Estimates, from a fitted model

# ML-estimated bulk modulus [GPa]; ML-estimated volume per atom V₀ [Å³]
Hf-Ta-Ir compound Hf3TaIr8, 278 15.73
NaYb3F10, 76 12.56
barium nickel sulfide BaNiS3 [Pnma], 42.7 21.7
Re-Ru-Co-Mn compound ReRuCoMn, 241 13.01
lithium iron vanadium oxide LiFe0.36V1.64O4, 127 10.41
Zr3Si0.58Ge0.42C2, 165 14.95
Si0.8Sn0.2O2, 81 12.83
BBiNb2Ni2O10, 147 11.18
Y-Al-Ni compound Y2AlNi9, 147 13.74
iron rhodium bromide FeRh2Br12, 14.7 29.5
MnSeS3, 36.5 21.8
Nb-Mo compound Nb0.18Mo0.82, 244 15.90
Be0.9Zn0.1O, 199 7.52
Mg0.982Ba0.018O2H2, 41.2 8.32
Mn0.98Zn0.0096Mg0.0004Ca0.01CO3 [R-3c], 110 10.33
FeGa4, 95 16.35
calcium iron rhenium telluride Ca2FeReTe6, 41.8 27.6
chromium nickel germanide CrNiGe, 141 12.80
SeTa2Te, 64 21.6
Al-Pt compound Al0.8Pt3.2 [Pm-3m], 259 14.67
Y2Se3, 55 27.8
B0.02Zr0.98Fe2, 147 14.71
Tb-Ni-Cd compound TbNi4Cd, 136 14.55
Er-Cd compound Er3Cd, 52 27.6